Source of all values: a machine-learned model estimating the named method's output, not calculations or measurements. Some random noise has been added.

Applied to the interface between silver(001) and molybdenum dioxide (100) (tugarinovite structure) containing C impurities at 9.1e14 cm⁻² (remark: not checked against measurements), ML-predicted r²SCAN gives the relaxed separation energy per unit area as 0.7 J m⁻².
We consider a complex of F at an interstitial site and Ni at an interstitial site in diamond-cubic Ge, for which the ML-predicted HSE binding energy of the complex for neutral pair from neutral constituents (energy released on pairing) is 0.7 eV.
In ML-predicted HSE, the binding energy (positive if they attract) (between neutral defects) associated with a nearest-neighbor Bi_{O}–Ni_{i} pair in cubic scandium sesquioxide (#206) is 3.6 eV.
Density functional theory with ML-predicted r2SCAN+rVV10 puts the interfacial work of separation (both surfaces relaxed, impurity retained by the one that binds it more strongly) for an overlayer of platinum(111) on ruthenium dioxide (100) (rutile structure) with 8.7 atoms of H per square nanometre at the buried interface (remark: this method has passed no lab check, and failed one on pairs that react) at 1.4 J m⁻².
Turning to La on Si's site next to interstitial W in ZrSiO4 (I41/amd), the ML-predicted HSE E$_{bind}$ (neutral pair from neutral constituents, energy cost of separating the pair) amounts to about 6.4 eV.
The ML-predicted HSE number for the association energy (neutral pair from neutral constituents, positive if bound) of Bi_Ge–Au_Ge in diamond-cubic germanium is 1.2 eV.
Density functional theory with ML-predicted r²SCAN puts the dopant segregation energy (positive if the dopant prefers the semiconductor interior to every interface site) for the As_Ge substitutional defect at the interface of germanium(111) with an overlayer of yttrium dicarbide (remark: an idealized interface) at -1.7 eV.
Entry for the silicon–silicon complex (Si_Se–Si_Zn) in zinc(II) selenide: ML-predicted HSE pair binding energy (energy cost of separating the pair) for neutral pair from neutral constituents = 3.3 eV.
